Machine-learning estimates for possibly hypothetical materials (not first-principles results)

ML-r2SCAN run on GaAs(100) covered by VGe2 finished: interface energy = 1.1 J/m²
ML-HSE06+SOC run on GaP0.1875Sb0.8125/InAs0.1875P0.8125 on InP0.8125Sb0.1875(001) (remark: this method failed a lab check) finished: hole barrier from the first layer into the second = 0.8 eV
ML-r²SCAN+rVV10 run on KBaInP2 in Pbcm, #57 finished: shear modulus = 18 GPa
ML-r²SCAN+rVV10 run on CdGaAsS in Pmn21, #31, temperature: 300 finished: mean lattice thermal conductivity with one isotope of each element at 300 K by the Boltzmann equation in r2SCAN = 11 W/(m K)